Calculated results with some random noise added

Siᵢ migration in hexagonal lanthana (net charge 0) was studied in approximate HSE, where its migration energy for two-dimensional diffusion in the (0 0 1) plane equals 1.05 eV. Vacancy-assisted diffusion of substitutional zirconium on silver sites in fcc silver was studied in approximate r²SCAN, where its energy barrier for three-dimensional migration equals 0.79 eV. Within approximate HSE, Sbᵢ migration in bulk 2H-tungsten diselenide (net charge 0, unpaired electrons: 1) (remark: r2SCAN's barrier changed by -0.13 eV from the smaller supercell to the larger, so it may not be converged in the cell's size) is found to have a migration energy for two-dimensional diffusion in the (0 0 1) plane of 0.52 eV. Znᵢ migration in bixbyite scandia (net charge 0) was studied in approximate r²SCAN, where its energy barrier for three-dimensional migration equals 0.74 eV. Within approximate r²SCAN, Pd migration by the interstitial mechanism in ZnTe (space group F-43m) (zinc-blende, charge 0) is found to have an energy barrier for three-dimensional migration of 0.74 eV. Vacancy-assisted diffusion of substitutional tantalum on titanium sites in anatase titanium dioxide (triply negative) was studied in approximate r²SCAN (remark: The r2SCAN search in 96 sites also met a path whose top is at only about 2.3 eV), where its E_mig along [1 0 0] equals 2.69 eV. Interstitial vanadium diffusion in monoclinic zirconium dioxide (doubly positive, unpaired electrons: 3) was studied in approximate HSE, where its E_mig along [1 0 1] equals 2.23 eV. Within approximate HSE, vacancy-assisted diffusion of substitutional gallium on aluminum sites in wurtzite aluminum nitride (triply negative) is found to have a migration energy for two-dimensional diffusion in the (0 0 1) plane of 1.87 eV. Feᵢ migration in β-gallium(III) oxide (doubly positive, unpaired electrons: 4) was studied in approximate r²SCAN, where its E_mig along [0 1 0] equals 0.01 eV. Within approximate r²SCAN, Cuᵢ migration in garnet YAG (doubly positive, unpaired electrons: 1) is found to have an E_mig along [1 1̄ 1̄] of 0.34 eV. Siᵢ migration in wurtzite zinc oxide (net charge +4) was studied in approximate r²SCAN, where its migration energy for two-dimensional diffusion in the (0 0 1) plane equals 2.52 eV. Cuᵢ migration in α-quartz germania (doubly positive, unpaired electrons: 1) was studied in approximate r²SCAN, where its E_mig along [0 0 1] equals 0.66 eV. Inᵢ migration in tetragonal STO (triply positive) was studied in approximate HSE, where its energy barrier for three-dimensional migration equals 0.75 eV. Nᵢ migration in diamond-cubic germanium (singly positive) was studied in approximate r²SCAN (remark: The final single points moved r2SCAN's barrier by -0.13 eV, so it depends on the k-points, or on which electronic state a run finds), where its energy barrier for three-dimensional migration equals 0.94 eV. Ta migration by the interstitial mechanism in Al2O3 (space group C2/m) (θ-phase, charge +5) was studied in approximate HSE (remark: r2SCAN's barrier changed by +0.77 eV from the smaller supercell to the larger, so it may not be converged in the cell's size; In r2SCAN a form with the displaced host atom further from the guest, or the host further rearranged, lies up to 0.3 eV below the lowest compact form; The r2SCAN search in 240 sites also met a path whose top is at only about 2.1 eV), where its E_mig along [0 1 0] equals 2.89 eV. Within approximate HSE, Nᵢ migration in zincblende zinc sulphide (singly negative) is found to have an energy barrier for three-dimensional migration of 1.61 eV. Within approximate r²SCAN, Ru migration by the interstitial mechanism in SnO2 (space group P42/mnm) (rutile, charge +3, unpaired electrons: 1) (remark: r2SCAN's barrier changed by -0.32 eV from the smaller supercell to the larger, so it may not be converged in the cell's size; If the spin changes on the way, to 3 unpaired electrons, the barrier in r2SCAN could be as low as 1.95 eV; If the spin changes on the way, to 3 unpaired electrons, the barrier in HSE06 could be as low as 2.03 eV) is found to have an E_mig along [1 1̄ 0] of 2.24 eV. Within approximate r²SCAN, Mg migration by the vacancy mechanism in Nb (space group Im-3m) (bcc, on Nb's site, paired with a vacancy of Nb) is found to have an energy barrier for three-dimensional migration of 0.2 eV. Within approximate HSE, Mnᵢ migration in diamond-cubic silicon (singly positive, unpaired electrons: 4) is found to have an energy barrier for three-dimensional migration of 0.51 eV. Within approximate r²SCAN, vacancy-assisted diffusion of substitutional zinc on aluminum sites in fcc aluminum is found to have an energy barrier for three-dimensional migration of 0.76 eV. Within approximate r²SCAN, vacancy-assisted diffusion of substitutional sulfur on oxygen sites in monoclinic hafnia (net charge 0) is found to have a migration energy for two-dimensional diffusion in the (1 0 0) plane of 2.66 eV. Within approximate HSE, vacancy-assisted diffusion of substitutional zirconium on boron sites in zincblende boron nitride (doubly negative) is found to have an energy barrier for three-dimensional migration of 5.08 eV. Fᵢ migration in 3C-silicon carbide (singly negative) was studied in approximate r²SCAN (remark: At the lowest form or the saddle a carrier is only weakly bound, and spreads over much of the supercell; At the highest saddle the closed shell isn't the lowest electronic state), where its energy barrier for three-dimensional migration equals 2.91 eV. Siᵢ migration in zincblende cadmium telluride (net charge 0) was studied in approximate HSE, where its energy barrier for three-dimensional migration equals 0.65 eV.